Calculated results with some random noise added

formula	space group	case	functional	remark	result
indium gallium zinc oxide (InGaZnO₄)	#10	Sn-on-In substitution adjacent to an In vacancy, an ordered alloy	approximate hybrid DFT (HSE06)	-	transition level above valence band (-1/-2) 0.88 eV
monoclinic HfO2	P21/c	F on O's site next to La on Hf's site	approximate hybrid DFT (HSE06)	-	transition level above valence band (0/-2) 5.84 eV
bixbyite yttrium(III) oxide	-	N-on-O substitution	approximate hybrid DFT (HSE06)	-	transition level above valence band (0/-1) 2.82 eV
α-aluminium oxide	#167	F-on-O substitution adjacent to an Al vacancy	approximate hybrid DFT (HSE06)	-	transition level above valence band (-1/-2) 2.22 eV
4H-carborundum	-	interstitial C	approximate hybrid DFT (HSE06)	-	transition level above valence band (-1/-2) 2.36 eV
ordered Hf₀.₅Zr₀.₅O₂	#7	F-on-O substitution adjacent to a Si-on-Hf substitution, an ordered alloy	approximate hybrid DFT (HSE06)	some electrons of F_O–Si_Hf(-2) may be the host's own	transition level above valence band (-1/-2) 4.83 eV
zinc-blende GaP	F-43m	N on P's site next to Si on Ga's site	approximate hybrid DFT (HSE06)	-	transition level above valence band (0/-1) 1.89 eV
monoclinic ZrO2	P21/c	F on O's site next to Ti on Zr's site	approximate hybrid DFT (HSE06)	-	transition level above valence band (+1/0) 3.41 eV